Surrogate-model predictions

AlN, complex of interstitial Co and substitutional Cl on the N site by ML-HSE06 → pair binding energy (Cl_N (q = 0) + Coᵢ (q = 0) ⇌ (Cl_N-Coᵢ) (q = 0), positive = bound) 1 eV